# Values estimated by a neural network for known or invented materials (not calculations)

crystal & space group & functional & Δn(λ → ∞) \\
\hline
BiMnInO6 & P-31c & ML-r²SCAN+U shifted to the HSE06 gap & 0.187 \\
Ge1 Mg1 O5 Sn1 & C2/c, no. 15 & ML-r²SCAN shifted to the HSE06 gap & 0.036 \\
C$_{14}$H$_{10}$IN$_3$Pt & C2/c, no. 15 & ML-r²SCAN+rVV10 shifted to the HSE06 gap & 0.41 \\
O24 Ti15 V1 & P1, no. 1 & ML-r²SCAN+U shifted to the HSE06 gap & 0.131 \\
Na2SrTa2O7 & I4/mmm & ML-r²SCAN shifted to the HSE06 gap & 0.039 \\
B6 Ba1 F2 Hf3 O24 Y6 & P3m1, no. 156 & ML-r²SCAN shifted to the HSE06 gap & 0.0254 \\
In1 Mo3 O8 Y1 & R$\bar{3}$m, no. 166 & ML-r²SCAN+rVV10 shifted to the HSE06 gap & 0.265 \\
Br6 Cd1 K1 Pr1 & P$\bar{3}$1c, no. 163 & ML-r²SCAN+rVV10 shifted to the HSE06 gap & 0.0261 \\
Ca2SrH6 & Immm & ML-r²SCAN shifted to the HSE06 gap & 0.0084 \\
CsSi3O6(ONa) & P212121 & ML-r²SCAN shifted to the HSE06 gap & 0.0086 \\
Be1 Cr1 S2 & P3m1, no. 156 & ML-r²SCAN+rVV10 shifted to the HSE06 gap & 0.176 \\
C$_4$H$_{16}$CaCl$_2$N$_8$O$_4$ & P2$_1$/c, no. 14 & ML-r²SCAN+rVV10 shifted to the HSE06 gap & 0.089 \\
Ba1 O8 Sr3 & Cmmm, no. 65 & ML-r²SCAN+rVV10 shifted to the HSE06 gap & 0.091 \\
La6Sc4Ti10Se4O31 & Amm2 & ML-r²SCAN shifted to the HSE06 gap & 0.102 \\
Np2 O7 Po1 & R$\bar{3}$m, no. 166 & ML-r²SCAN shifted to the HSE06 gap & 0.080 \\
Ge1 Li2 Ni1 Pr1 Rh1 S7 & R$\bar{3}$m, no. 166 & ML-r²SCAN shifted to the HSE06 gap & 0.164 \\
RbCaNb2V3Cl18 & P21/c & ML-r²SCAN+U+rVV10 shifted to the HSE06 gap & 0.171 \\
AgCrHfS4 & P63/mcm & ML-r²SCAN shifted to the HSE06 gap & 0.177 \\
B1 S6 Sc2 Y1 & R3, no. 146 & ML-r²SCAN shifted to the HSE06 gap & 0.0246 \\
Cl7 Mg2 Na3 & I4/mmm, no. 139 & ML-r²SCAN+rVV10 shifted to the HSE06 gap & 0.0032 \\
Ba2 Bi5 Cl25 Sr3 & Cmcm, no. 63 & ML-r²SCAN shifted to the HSE06 gap & 0.034 \\
Cr1 F6 Rh1 & P$\bar{1}$, no. 2 & ML-r²SCAN+U shifted to the HSE06 gap & 0.059 \\
Li2YUF8 & I-4 & ML-r²SCAN shifted to the HSE06 gap & 0.0174 \\
F14 Hf1 Sr1 Ti1 Zr1 & C2, no. 5 & ML-r²SCAN shifted to the HSE06 gap & 0.0201 \\